Estimated by a model fitted to DFT

{"formula": "P6/mmm YCo5(0001) grown on R-3c NaNO3(0001)", "xc": "estimated r²SCAN+rVV10", "remark": "this method failed a lab check: work of separation", "work of separation per unit area [J m⁻²]": 1.9}
{"formula": "P-3m1 ZrTe2(0001) on P-3m1 Ta2C(0001)", "xc": "estimated r²SCAN+rVV10", "work of separation per unit area [J m⁻²]": 1.5}